Estimates for ideal, clean interfaces

formula & method & ideal work of separation [J/m²] \\
\hline
monoclinic Pt5Se4(001) covered by cubic V3Ge(100) & ML-r2SCAN+rVV10 & 2.88 \\
trigonal Ag2F(01-11) covered by tetragonal CuAl2(211) & ML-r2SCAN+rVV10 & 2.17 \\